Estimates for ideal, clean interfaces

Crystal & Method & Remark & Work of separation [J/m²] \\
\hline
cubic ScPd$_3$ (100) grown on cubic AlP (110) & ML-predicted r²SCAN+rVV10 & this method failed a lab check: work of separation & 2.19 \\
Pd (111) on a Nb$_2$C (01−11) (anti-CdI2 structure) substrate & ML-predicted r²SCAN+rVV10 & this method has passed no lab check, and failed one on pairs that react & 4.26 \\
cubic YbHg (110) grown on tetragonal TiGa$_3$ (112) & ML-predicted r²SCAN+rVV10 & - & 2.11 \\
Fd-3m LuRh2(111) on Pnnm RuP2(010) & ML-predicted r²SCAN+rVV10 & this method failed a lab check: work of separation & 3.44 \\
Pm-3m NbO(100) on Fm-3m Pb(111) & ML-predicted r²SCAN+rVV10 & - & 2.1 \\
cubic Co$_2$MnSi (111) grown on hexagonal Ti$_2$InN (0001) & ML-predicted r²SCAN+rVV10 & - & 4.72 \\
tetragonal Hf$_2$Si (101) grown on tetragonal CoSn$_2$ (100) & ML-predicted r²SCAN+rVV10 & - & 2.43 \\
P213 RhSi(110) on I4/mmm NbGa3(101) & ML-predicted r²SCAN+rVV10 & - & 2.92 \\
fcc Cu (110) grown on cubic FeNi$_3$ (111) & ML-predicted r²SCAN+rVV10 & - & 3.35 \\
tetragonal Sn (100) grown on cubic Cu$_3$TaSe$_4$ (110) & ML-predicted r²SCAN+rVV10 & this method failed a lab check: work of separation & 0.67 \\
orthorhombic GeSe (100) grown on chalcopyrite AgGaTe$_2$ (110) & ML-predicted r²SCAN+rVV10 & - & 0.31 \\
Au (001) on a Zr-terminated ZrB$_2$ (0001) (aluminium diboride structure) substrate & ML-predicted r²SCAN+rVV10 & this method has passed no lab check, and failed one on pairs that react & 4.3 \\
cubic TiW (100) [bcc (100)] grown on tetragonal CoGa$_3$ (100) & ML-predicted r²SCAN+rVV10 & - & 3.95 \\
tetragonal Nb$_5$Si$_3$ (110) grown on monoclinic MoO$_2$ (10-1) & ML-predicted r²SCAN+rVV10 & - & 3.14 \\
Im-3m W(110) on P21/m NbSe3(001) & ML-predicted r²SCAN+rVV10 & - & 2.61 \\
AlB2-type YSi$_2$ (10-10) grown on trigonal Pr$_2$O$_2$S (01-11) & ML-predicted r²SCAN+rVV10 & this method failed a lab check: work of separation & 0.76 \\
tetragonal Sr$_3$Ti$_2$O$_7$ (001) grown on orthorhombic AlInN$_2$ (010) [wurtzite (10-10)] & ML-predicted r²SCAN+rVV10 & - & 1.01 \\
Ta (110) on a TiAl-terminated Ti$_3$AlC (001) (antiperovskite structure) substrate & ML-predicted r²SCAN+rVV10 & this method has passed no lab check, and failed one on pairs that react & 3.58 \\
cubic Ir (110) grown on orthorhombic SrBi$_2$Ta$_2$O$_9$ (100) & ML-predicted r²SCAN+rVV10 & this method failed a lab check: work of separation & 2.37 \\
tetragonal ZnSiAs$_2$ (101) grown on tetragonal AlInAs$_2$ (001) [zincblende (100)] & ML-predicted r²SCAN+rVV10 & - & 0.85 \\
tetragonal TaP (001) grown on orthorhombic AlGaN$_2$ (100) [wurtzite (11-20)] & ML-predicted r²SCAN+rVV10 & this method failed a lab check: work of separation & 3.43 \\
C2/m CuAl(10-1) on Fd-3m Ge(100) & ML-predicted r²SCAN+rVV10 & this method failed a lab check: work of separation & 2.41 \\
rhombohedral BaTiF$_6$ (10-10) grown on orthorhombic antiperovskite Sr$_3$SiO (010) & ML-predicted r²SCAN+rVV10 & - & 1.42 \\
Ta (110) on a ZnO (10−10) (wurtzite structure) substrate & ML-predicted r²SCAN+rVV10 & this method failed a lab check: a work of adhesion's change between two substrates & 2.77 \\